Machine-learning estimates, not calculations

Compound  Symmetry  Case  Theory  Remark  Result
diamond cubic Si  Fd-3m  Li interstitial neighboring the Ni interstitial  surrogate DFT-HSE06  -  binding energy (positive if they attract) (between neutral defects) 0.08 eV
alpha-GaN  -  substitutional Si impurity at the Ga site neighboring the Be interstitial  estimated DFT-HSE06  shallow levels aren't counted  transition level above valence band (+3/+1) 2.81 eV
monoclinic HfO2  -  substitutional K impurity at the Hf site neighboring a substitutional Ta impurity at the Hf site  ML-DFT-HSE06  shallow levels aren't counted  transition level above valence band (+2/+1) 0.72 eV
wurtzite ZnO  P63mc  Ga on Zn's site next to Mg on Zn's site  ML-estimated DFT-HSE06  -  binding energy (positive if they attract) (Ga_Zn(+1) + Mg_Zn(0) → Ga_Zn–Mg_Zn(+1)) -0.02 eV
4H-SiC  P63mc  substitutional Be impurity at the Si site neighboring the Li interstitial  surrogate DFT-HSE06  -  binding energy (positive if they attract) (Be_Si(-1) + Li_i(+1) → Be_Si–Li_i(0)) 1.46 eV
monoclinic ZrO2  P21/c  Cl on O's site next to interstitial Ni  ML-predicted DFT-HSE06  shallow levels aren't counted  transition level above valence band (+1/0) 4.65 eV
α-Al2O3  -  substitutional N impurity at the O site neighboring a substitutional Sc impurity at the Al site  ML-estimated DFT-HSE06  -  binding energy (positive if they attract) (N_O(-1) + Sc_Al(0) → N_O–Sc_Al(-1)) -0.04 eV
zinc-blende GaAs  -  Cl interstitial neighboring the Fe interstitial  ML-DFT-HSE06  -  binding energy (positive if they attract) (Fermi level at the valence band's top) 0.03 eV
InGaZnO4 (indium gallium zinc oxide)  P2/m  substitutional Re impurity at the In site neighboring the In vacancy, modeled as an ordered alloy  ML-DFT-HSE06  -  binding energy (positive if they attract) (Re_In(+3) + v_In(-3) → Re_In–v_In(0)) 3.61 eV